Approximate values from a learned model for known or invented materials (not first-principles results):

- Cu2MgSnSe4 [I-4], interstitial H: ML-hybrid DFT (HSE06) (remark: further charges may be stable) (+/0) thermodynamic transition level above the valence band edge 0.94 eV
- LaBiSe3 [P21/m], Sn on Bi's site: ML-DD-RSH-CAM (remark: further charges may be stable) (+/0) thermodynamic transition level above the valence band edge 0.73 eV
- ferroelectric orthorhombic HfO2, tantalum at the hafnium position (Ta(Hf)): ML-PBE0 (remark: further charges may be stable) (+/0) thermodynamic transition level above the valence band edge 4.96 eV
- Sn2Yb2O7 [#227], niobium at the tin position (Nb(Sn)): ML-hybrid DFT (HSE06) (remark: further charges may be stable) (+/0) thermodynamic transition level above the valence band edge 3.03 eV
- Cd3HgTe4 [#215], indium at the cadmium position (In(Cd)): ML-hybrid DFT (HSE06) (remark: further charges may be stable) (+/0) thermodynamic transition level above the valence band edge 1.12 eV
- Y2Te2Se [#166], selenium on the yttrium site (Se(Y)): ML-DD-RSH-CAM (remark: further charges may be stable) (+/0) thermodynamic transition level above the valence band edge 0.43 eV
- VOCl3 [P2/c], Cl vacancy: ML-r2SCAN+rVV10 with HSE06 band edges (remark: further charges may be stable) (+/0) thermodynamic transition level above the valence band edge 1.75 eV
- SiC [#156], phosphorus at the carbon position (P(C)): ML-DD-RSH-CAM (remark: further charges may be stable) (+/0) thermodynamic transition level above the valence band edge 2.94 eV
- BaWO6Se [#14], native oxygen interstitial (O(i)): ML-hybrid DFT (HSE06) (remark: further charges may be stable) (+/0) thermodynamic transition level above the valence band edge 1.22 eV
- LiSrP [#62], native strontium interstitial (Sr(i)): ML-r2SCAN with HSE06 band edges (remark: further charges may be stable) (+/0) thermodynamic transition level above the valence band edge 1.70 eV
- CaGeO3 [#62], arsenic at the oxygen position (As(O)): ML-hybrid DFT (HSE06) (remark: further charges may be stable) (+/0) thermodynamic transition level above the valence band edge 2.67 eV
- CaSr4O5 [#87], vanadium at the calcium position: ML-r2SCAN with HSE06 band edges (remark: further charges may be stable) (+/0) thermodynamic transition level above the valence band edge 3.33 eV